As1 Gd1 Mn1 O5 (100) surface (No. 2) by ML-r2SCAN+U -> predicted band gap at the surface 2.66 eV
K2Ti6O13 (C2/m), (010) surface by ML-DFT-r2SCAN -> predicted band gap at the surface 3.09 eV